Neural-network predictions for possibly hypothetical materials.

[ML-DFT (r2SCAN)] triclinic BaZrMnS4 (P-1, #2): d ln M/d ln V = 0.14
[ML-DFT (r2SCAN)] monoclinic HfV3Nb2Si2 (C2, #5): average volume per atom = 15.5 Å³/atom
[ML-DFT (r2SCAN)] MgAlF5 (C2221), (010) surface: isotropic part of the surface stress tensor (positive for tension) = 0.08 N/m
[ML-r2SCAN+rVV10 with HSE06 band edges] cubic In8As7P (F-43m, #216), S(As), Δμ at the growth limit of lowest defect ΔHf (remark: further charges may be stable): defect formation energy of the -1 charge state for EF at the valence band edge = 2.26 eV